Machine-learning estimates

Task: estimate the ML-r2SCAN meta-GGA result for As4Ca2HfO16Zr [P1].
Answer: E_coh 5.44 eV/atom

Q: What does ML-r2SCAN meta-GGA give for Ag3Sc3W2 [P312]?
A: The lowest of the three principal unscreened plasma energies is 2.31 eV.

Q: What does ML-r2SCAN meta-GGA give for Eu5Mg4Ni [P4/mmm]?
A: The product of resistivity and electron mean free path along the least favourable axis is 34.2 ×10⁻¹⁶ Ω m².

Task: estimate the ML-r2SCAN meta-GGA result for AuPdTi4 [P4/mmm].
Answer: 633 nm reflectance 61.9 %